# A fitted model's guesses for known or invented materials (not calculations)

Task: estimate the ML-HSE06 + SOC result for the InxAl1−xP (x = 0.75)/GaAs interface (substrate: GaAs0.3125P0.6875(001)) (remark: this method failed a lab check).
Answer: valence band step from the second layer to the first layer -0.52 eV

Task: estimate the ML-HSE06 + SOC result for In0.8125Ga0.1875As0.6875P0.3125/In0.0625Ga0.9375Sb on InAs0.625P0.375(001) (remark: this method failed a lab check).
Answer: valence band step from the second layer to the first layer -0.78 eV

Q: What does ML-HSE06 + SOC give for the GaAs/In0.375Ga0.625As0.75P0.25 interface (substrate: GaAs(001)) (remark: this method failed a lab check)?
A: The valence band step from the second layer to the first layer is -0.02 eV.

Task: estimate the ML-HSE06 + SOC result for the In0.0625Al0.9375As0.9375Sb0.0625/GaAs1−xPx (x = 0.25) interface (substrate: GaP(001)) (remark: this method failed a lab check).
Answer: valence band step from the second layer to the first layer -0.21 eV

Task: estimate the ML-HSE06 + SOC result for the Al0.3125Ga0.6875As0.5Sb0.5/Al0.375Ga0.625As0.3125Sb0.6875 interface (substrate: Ge(110)) (remark: this method failed a lab check).
Answer: valence band step from the second layer to the first layer -0.21 eV

Task: estimate the ML-HSE06 + SOC result for the Al0.75Ga0.25As0.9375Sb0.0625/In0.4375Al0.4375Ga0.125As interface (substrate: Ge(110)) (remark: this method failed a lab check).
Answer: valence band step from the second layer to the first layer -0.20 eV

Task: estimate the ML-HSE06 + SOC result for the MgS/InAs1−xPx (x = 0.5) interface (substrate: In0.75Al0.25P0.9375Sb0.0625(110)) (remark: this method failed a lab check).
Answer: valence band step from the second layer to the first layer -2.27 eV

Q: What does ML-HSE06 + SOC give for the CdS/HgxMg1−xTe (x = 0.5625) interface (substrate: CdS0.375Te0.625(110)) (remark: this method failed a lab check)?
A: The valence band step from the second layer to the first layer is -1.12 eV.

Q: What does ML-HSE06 + SOC give for the CdSe1−xTex (x = 0.875)/CdTe interface (substrate: CdSe(001)) (remark: this method failed a lab check)?
A: The valence band step from the second layer to the first layer is -0.08 eV.

Task: estimate the ML-HSE06 + SOC result for the In0.125Ga0.875As0.125Sb0.875/AlxGa1−xSb (x = 0.0625) interface (substrate: GaSb(001)) (remark: this method failed a lab check).
Answer: valence band step from the second layer to the first layer 0.00 eV

Task: estimate the ML-HSE06 + SOC result for the InxGa1−xAs (x = 0.3125)/Zn0.875Cd0.125S0.5Se0.375Te0.125 interface (substrate: GaP(110)) (remark: this method failed a lab check).
Answer: valence band step from the second layer to the first layer 1.10 eV

Task: estimate the ML-HSE06 + SOC result for the GaAs1−xSbx (x = 0.6875)/InP interface (substrate: In0.375Al0.625As(001)) (remark: this method failed a lab check).
Answer: valence band step from the second layer to the first layer 1.05 eV

Task: estimate the ML-HSE06 + SOC result for the InxGa1−xP (x = 0.8125)/In0.75Al0.1875Ga0.0625As interface (substrate: GaAs(001)) (remark: this method failed a lab check).
Answer: valence band step from the second layer to the first layer -0.51 eV

Task: estimate the ML-HSE06 + SOC result for In0.9375Ga0.0625As0.1875P0.8125/In0.125Al0.875Sb on InAs(001) (remark: this method failed a lab check).
Answer: valence band step from the second layer to the first layer -0.51 eV

Q: What does ML-HSE06 + SOC give for AlAs/Al0.8125Ga0.1875As0.3125P0.6875 on In0.25Al0.75As(001) (remark: this method failed a lab check)?
A: The valence band step from the second layer to the first layer is 0.04 eV.

Q: What does ML-HSE06 + SOC give for the In0.6875Al0.125Ga0.1875As0.5Sb0.5/MgSe1−xTex (x = 0.3125) interface (substrate: ZnTe(001)) (remark: this method failed a lab check)?
A: The valence band step from the second layer to the first layer is 1.54 eV.

Q: What does ML-HSE06 + SOC give for the In0.25Al0.1875Ga0.5625As/InxGa1−xP (x = 0.5) interface (substrate: GaAs(001)) (remark: this method failed a lab check)?
A: The valence band step from the second layer to the first layer is 0.47 eV.

Task: estimate the ML-HSE06 + SOC result for the Ge1−xSnx (x = 0.125)/GaP interface (substrate: GaAs(110)) (remark: this method failed a lab check).
Answer: valence band step from the second layer to the first layer 1.15 eV

Task: estimate the ML-HSE06 + SOC result for the InxAl1−xP (x = 0.75)/Si1−xGex (x = 0.25) interface (substrate: GaAs(001)) (remark: this method failed a lab check).
Answer: valence band step from the second layer to the first layer -0.50 eV

Q: What does ML-HSE06 + SOC give for the AlxGa1−xAs (x = 0.4375)/AlxGa1−xAs (x = 0.6875) interface (substrate: In0.25Ga0.75P(001)) (remark: this method failed a lab check)?
A: The valence band step from the second layer to the first layer is 0.15 eV.

Q: What does ML-HSE06 + SOC give for the AlxGa1−xAs (x = 0.125)/AlxGa1−xAs (x = 0.4375) interface (substrate: InP(001)) (remark: this method failed a lab check)?
A: The valence band step from the second layer to the first layer is 0.18 eV.

Task: estimate the ML-HSE06 + SOC result for the AlAs1−xSbx (x = 0.875)/AlAs interface (substrate: GaSb(001)) (remark: this method failed a lab check).
Answer: valence band step from the second layer to the first layer 0.35 eV

Q: What does ML-HSE06 + SOC give for the In0.125Al0.875As0.8125P0.1875/InxGa1−xAs (x = 0.125) interface (substrate: MgS0.5Se0.5(001)) (remark: this method failed a lab check)?
A: The valence band step from the second layer to the first layer is -0.55 eV.

Q: What does ML-HSE06 + SOC give for the InxAl1−xSb (x = 0.1875)/AlxGa1−xSb (x = 0.8125) interface (substrate: InAs(001)) (remark: this method failed a lab check)?
A: The valence band step from the second layer to the first layer is 0.06 eV.

Task: estimate the ML-HSE06 + SOC result for the Hg0.25Mg0.75Se0.75Te0.25/Al0.1875Ga0.8125As0.5Sb0.5 interface (substrate: In0.25Al0.75Sb(001)) (remark: this method failed a lab check).
Answer: valence band step from the second layer to the first layer -1.22 eV

Q: What does ML-HSE06 + SOC give for the GaAs/Hg0.125Zn0.125Mg0.75S interface (substrate: In0.75Al0.25As(001)) (remark: this method failed a lab check)?
A: The valence band step from the second layer to the first layer is 1.81 eV.

Task: estimate the ML-HSE06 + SOC result for InAs0.125P0.875/Hg0.5625Cd0.4375S on InP(001) (remark: this method failed a lab check).
Answer: valence band step from the second layer to the first layer 0.45 eV

Q: What does ML-HSE06 + SOC give for the In0.75Ga0.25As0.5Sb0.5/GaAs1−xSbx (x = 0.8125) interface (substrate: GaAs(001)) (remark: this method failed a lab check)?
A: The valence band step from the second layer to the first layer is -0.07 eV.

Task: estimate the ML-HSE06 + SOC result for the GaAs1−xSbx (x = 0.125)/In0.25Al0.25Ga0.5As0.3125P0.6875 interface (substrate: InP(001)) (remark: this method failed a lab check).
Answer: valence band step from the second layer to the first layer 0.44 eV

Q: What does ML-HSE06 + SOC give for In0.5625Al0.4375As0.6875P0.3125/In0.625Al0.25Ga0.125P on Zn0.25Cd0.75Se(001) (remark: this method failed a lab check)?
A: The valence band step from the second layer to the first layer is 0.11 eV.

Q: What does ML-HSE06 + SOC give for the HgxCd1−xS (x = 0.4375)/GaSb interface (substrate: ZnSe0.5625Te0.4375(001)) (remark: this method failed a lab check)?
A: The valence band step from the second layer to the first layer is -1.72 eV.

Q: What does ML-HSE06 + SOC give for Si0.90625Sn0.09375/Si0.9375Sn0.0625 on Si0.25Ge0.75(001) (remark: this method failed a lab check)?
A: The valence band step from the second layer to the first layer is 0.03 eV.